Estimated by a model fitted to DFT

compound, space group, system, method, result
anatase (TiO2), -, S in place of one O atom next to a missing O atom, surrogate HSE06, pair binding energy at total charge +4 0.1 eV
4H-SiC, -, nearest-neighbor pair of scandium on the silicon site and substitutional magnesium on the carbon sublattice, ML-estimated HSE06, binding energy (positive if they attract) (between neutral defects) 2.01 eV
wurtzite GaN, P63mc, As_Ga-Y_Ga pair, surrogate HSE06, binding energy of the pair in charge state 0 0.34 eV
wurtzite AlN, -, B atom occupying an Al site next to a Ni interstitial, ML-predicted HSE06, binding energy (positive if they attract) (B_Al(0) + Ni_i(0) → B_Al–Ni_i(0)) 0.73 eV
diamond cubic Si, Fd-3m, nearest-neighbor pair of an O_i interstitial and an O interstitial, ML-estimated HSE06, binding energy evaluated at mid-gap 0.64 eV
fluorite CaF2, -, boron replacing a calcium atom paired with silicon in place of one fluorine atom, ML-predicted HSE06, neutral-state association energy 5.94 eV
theta-Al2O3, -, Mo on Al's site next to interstitial C, ML-estimated HSE06, complex binding energy for total charge +5 -2.88 eV
cuprite Cu2O, -, N replacing an O atom beside Cl replacing an O atom, ML-estimated HSE06, energy released by the reaction Cl_O(+1) + N_O(-1) → Cl_O–N_O(0) 0.49 eV
monoclinic ZrO2, P21/c, nearest-neighbour pair of Ni at an interstitial site and one W atom in place of a host Zr atom, ML-HSE06, neutral complex dissociation energy 0.46 eV
InGaZnO4, P2/m, "single Ti atom replacing Ga immediately neighbouring the Sc-on-Zn substitution, an ordered alloy", ML-estimated HSE06, binding energy (positive if they attract) (between neutral defects) -0.21 eV
HfZrO4, Pc, "Ag on Hf's site next to Li on Zr's site, an ordered alloy", ML-predicted HSE06, complex binding energy for total charge -1 1.22 eV
diamond-cubic Ge, Fd-3m, single Zn atom replacing Ge directly beside the Be_i defect, ML-predicted HSE06, pair binding energy (Zn_Ge(-2) + Be_i(+2) → Zn_Ge–Be_i(0)) 1.58 eV
wurtzite ZnO, -, Ge_Zn substitutional defect paired with the Cu_i defect at nearest-neighbour distance, ML-estimated HSE06, binding energy (positive if they attract) (between neutral defects) 0.33 eV
MgO, Fm-3m, vacant O site paired with a single C atom replacing O at nearest-neighbour distance, ML-estimated HSE06, fixed-charge binding energy for C_O(-1) + v_O(+1) → C_O–v_O(0) 1.13 eV
zinc-blende BAs, -, nearest-neighbour configuration of substitutional Be on the B site and the La_B substitutional defect, ML-estimated HSE06, binding energy (positive if they attract) (Be_B(-1) + La_B(0) + 2 h⁺ → Be_B–La_B(+1)) 0.37 eV
bixbyite In2O3, -, substitutional As on the O site and substitutional Zn on the In site side by side, surrogate HSE06, pair binding energy at total charge 0 1.4 eV
zinc-blende AlAs, F-43m, Ag on Al's site next to C on As's site, surrogate HSE06, binding energy evaluated at mid-gap -0.23 eV
low quartz (SiO2), -, Lu on Si's site next to interstitial Na, ML-predicted HSE06, binding energy of the complex formed via Lu_Si(-1) + Na_i(+1) → Lu_Si–Na_i(0) 1.37 eV
β-Ga2O3, -, Br-on-O substitution in the first coordination shell of a single Ga interstitial, ML-HSE06, binding energy of the +2 complex -0.32 eV
monoclinic HfO2, -, nearest-neighbour configuration of the Hf vacancy and B at a site normally held by Hf, estimated HSE06, "complex binding energy, B_Hf(0) + v_Hf(0) → B_Hf–v_Hf(0) 1.34 eV"
quartz-type GeO2, -, Sn atom occupying a Ge site beside Cl substituting for O, ML-estimated HSE06, neutral complex dissociation energy 0.47 eV
hexagonal La2O3, -, substitutional P on the La sublattice next to Se in place of one O atom, ML-estimated HSE06, association energy for P_La(-3) + Se_O(0) → P_La–Se_O(-3) 1.24 eV
C, Fd-3m, extra Ni atom between lattice sites as a nearest neighbour of the Be-on-C substitution, surrogate HSE06, binding energy (Fermi level at the valence band's top) 3.51 eV
zinc-blende InP, -, substitutional oxygen on the phosphorus sublattice beside an aluminum atom occupying an indium site, estimated HSE06, energy released by the reaction Al_In(0) + O_P(+1) → Al_In–O_P(+1) 0.28 eV
β-Si3N4, -, Ta on the Si sublattice adjacent to the Li_Si substitutional defect, ML-estimated HSE06, pair binding energy at total charge -2 2.26 eV
2H-WS2, P63/mmc, one Ta atom in place of a host W atom and Ba at a site normally held by W side by side, surrogate HSE06, binding energy for Ba_W(-1) + Ta_W(-1) → Ba_W–Ta_W(-2) -0.19 eV